Values estimated by a neural network for possibly hypothetical materials (not first-principles results).

[ML-HSE06 hybrid DFT] melt-quenched amorphous Al23.4Sc9.9La7.8O53.6N5.3 (remark: a learned potential made the glass): predicted gap with tail states = 4.48 eV
[ML-RPBE] YMo6Se8 (Pm), (20-1) surface: adsorption energy of C by RPBE = 3.35 eV
[ML-r2SCAN+rVV10] Cd2Bi4V6Te15 (No. 157): predicted band gap = 0.00 eV
[ML-r2SCAN meta-GGA] melt-quenched amorphous Al21Hf10.7Si5.2O63.2 (remark: a learned potential made the glass): static dielectric constant = 10.6
[ML-r2SCAN+rVV10 with HSE06 band edges] La(0001) (P6_3/mmc)/AlN(0001)B (P6_3mc) Schottky contact, lattice match 2 (remark: this method failed a lab check): electron barrier = 1.92 eV
[ML-r2SCAN meta-GGA] Ce5Rh2 (C2/c): plasma frequency = 1.48 eV
[ML-DFT-LDA] GeZn (No. 221), (100) surface: work function = 4.57 eV
[an ML model of a learned potential] melt-quenched amorphous Al20.2Mg10.9Si4.8Ti4.4O59.7: density = 2.91 g/cm³
[ML-r2SCANh] CsIn3O5 (No. 62): electronic permittivity = 3.70
[ML-r2SCAN meta-GGA] C16H11BrO (No. 7): mean lattice thermal conductivity with one isotope of each element at 300 K by the Boltzmann equation in r2SCAN = 1.33 W/(m K)
[ML-r2SCAN+U] MnP2O8 (Cmcm) (remark: without LO-TO splitting): highest zone-center phonon = 1226 cm⁻¹
[ML-HSE06 hybrid DFT] amorphous As29Te64Se7 (remark: a learned potential made the glass): predicted gap without tail states = 1.31 eV
[ML-r2SCAN+rVV10 with HSE06 band edges] single-layer Sb2Te3 on an Ag(100) electrode (remark: this method failed a lab check): electron barrier = -0.30 eV
[ML-HSE06 hybrid DFT] amorphous Al45Sb39Ta16 oxide (remark: a learned potential made the glass): predicted gap with tail states = 4.26 eV
[ML-r2SCAN meta-GGA] ScCo2In (Pmma), neutral Co vacancy, Co-rich: formation energy = 0.88 eV
[ML-r2SCAN with HSE06 band edges] Yb/GaN(10-10) (remark: this method failed a lab check): electron barrier = 0.97 eV
[an ML model of a dielectric-dependent hybrid+SOC] BiScO3/NaNbO3 on PrScO3(001) (remark: this method failed a lab check): electron barrier from the first layer into the second = -0.91 eV
[ML-r2SCAN+rVV10] melt-quenched amorphous Al14.2Zr13.8Ta6.6O65.4 (remark: a learned potential made the glass): density = 5.37 g/cm³
[ML-r2SCAN with HSE06 band edges] Er2Pt on c-BN(110) (remark: this method failed a lab check; 4f levels left out): electron barrier = 2.80 eV
[ML-HSE06 hybrid DFT] Nb2Zn2PdPbF16 (C2), (100) surface, from the bulk band edges: ionization energy = 8.81 eV
[ML-r2SCANh] CaBiZnVO6 (No. 146): electronic permittivity = 5.02
[ML-HSE06+SOC] interface of Al0.9375Ga0.0625Sb with In0.1875Ga0.8125As0.6875Sb0.3125 grown on InAs0.625Sb0.375(001) (remark: this method failed a lab check): electron barrier from the first layer into the second = -1.23 eV
[ML-r2SCAN meta-GGA] crystalline NbN on amorphous HfSiO4 (remark: a learned potential made the glass): unrelaxed work of separation = 1.34 J/m²
[ML-r2SCAN meta-GGA] SmRh2Ge2 (No. 139), (107) surface: work function = 4.07 eV